Machine-learning estimates, not calculations

When Pm-3n V3Si(110) on P4/mbm Mo3B2(100) is calculated with ML-estimated r2SCAN+rVV10, the work of separation is 5.8 J/m².
When a KDyS2(10-14) (R-3m)/BaCu4S3(011) (Cmcm) junction is calculated with ML-estimated r2SCAN+rVV10, the work of separation is 0.8 J/m².
When a HZO(101) (P-1) [baddeleyite (-101)]/BaMg2P2(10-11) (P-3m1) junction is calculated with ML-estimated r2SCAN+rVV10, the work of separation is 1.3 J/m².
We ran ML-estimated r2SCAN+rVV10 on a Ti5Se4(100) (I4/m)/praseodymium oxyselenide (0001) (P-3m1) junction (remark: this method failed a lab check: work of separation) and found that its work of separation is 0.7 J/m².
We ran ML-estimated r2SCAN+rVV10 on a diiron boride (001) (I4/mcm)/V6Si5(010) (Ibam) junction and found that its work of separation is 4.7 J/m².
We ran ML-estimated r2SCAN+rVV10 on P63/mmc Mo2GaC(10-10) on P4/mmm CuAu(101) and found that its work of separation is 1.9 J/m².
When a niobium-tin(100) (Pm-3n)/manganese arsenide (10-10) (P6_3/mmc) junction is calculated with ML-estimated r2SCAN+rVV10, the work of separation is 2.6 J/m².
When P6/mmm HfB2(0001) on R-3m Ge4As2Te7(0001) is calculated with ML-estimated r2SCAN+rVV10 (remark: this method failed a lab check: work of separation), the work of separation is 2.3 J/m².
When a lithium(110)/TiO2-terminated strontium titanate (001) (cubic perovskite type) stack is calculated with ML-estimated r2SCAN+rVV10 (remark: this method failed a lab check: a work of adhesion's change between two substrates), the work of separation is 2 J/m².
When an aluminum(100) (Fm-3m)/LiTl(111) (Pm-3m) junction is calculated with ML-estimated r2SCAN+rVV10, the work of separation is 1.2 J/m².
We ran ML-estimated r2SCAN+rVV10 on a mercury polonide (100) (Fm-3m)/bismuth oxyiodide (001) (P4/nmm) junction (remark: this method failed a lab check: work of separation) and found that its work of separation is 0.2 J/m².
When Fm-3m Rh(110) on R-3c LaAlO3(11-20) is calculated with ML-estimated r2SCAN+rVV10 (remark: this method failed a lab check: work of separation), the work of separation is 1.8 J/m².
When a PtTe(0001) (R-3m)/titanium monoselenide (10-10) (P6_3/mmc) junction is calculated with ML-estimated r2SCAN+rVV10, the work of separation is 0.5 J/m².
We ran ML-estimated r2SCAN+rVV10 on a holmium monosulfide (100) (Fm-3m)/vanadium phosphide (10-10) (P6_3/mmc) junction and found that its work of separation is 1.4 J/m².
When a potassium bromide (110) (Fm-3m)/aluminum tantalate (010) (Pbcn) junction is calculated with ML-estimated r2SCAN+rVV10, the work of separation is 0.5 J/m².
When a titanium diselenide (0001) (P-3m1)/TbHg(111) (Pm-3m) junction is calculated with ML-estimated r2SCAN+rVV10, the work of separation is 1.9 J/m².
We ran ML-estimated r2SCAN+rVV10 on Pm-3m TmIn3(100) on Fm-3m YSb(100) and found that its work of separation is 1.6 J/m².
When Fm-3m Pt(111) on Pm-3n V3Ge(110) is calculated with ML-estimated r2SCAN+rVV10, the work of separation is 6 J/m².
When a germanium telluride (11-20) (R3m)/Ca2AsI(10-14) (R-3m) junction is calculated with ML-estimated r2SCAN+rVV10, the work of separation is 0.6 J/m².
When a scandium digermanide (021) (Cmcm)/rubidium oxide (111) (Fm-3m) junction is calculated with ML-estimated r2SCAN+rVV10 (remark: this method failed a lab check: work of separation), the work of separation is 0.6 J/m².
We ran ML-estimated r2SCAN+rVV10 on a radium(100) (Im-3m)/scandium dodecaboride (100) (Fm-3m) junction and found that its work of separation is 2.1 J/m².
When a Pd4Se(100) (P-42_1c)/gallium arsenide (110) (F-43m) junction is calculated with ML-estimated r2SCAN+rVV10 (remark: this method failed a lab check: work of separation), the work of separation is 2.4 J/m².
When an YPt2(111) (Fd-3m)/gallium nitride (10-10) (P6_3mc) junction is calculated with ML-estimated r2SCAN+rVV10 (remark: this method failed a lab check: work of separation), the work of separation is 2.5 J/m².
We ran ML-estimated r2SCAN+rVV10 on a Ru5Si3(110) (Pbam)/gallium arsenide (110) (F-43m) junction (remark: this method failed a lab check: work of separation) and found that its work of separation is 2.5 J/m².